Surrogate-model predictions

With estimated r²SCAN+rVV10, we obtain for monoclinic Ta2O5 (100) covered by tetragonal Ta5Si3 (101) (remark: this method failed a lab check: work of separation) a work of separation of 2.3 J/m².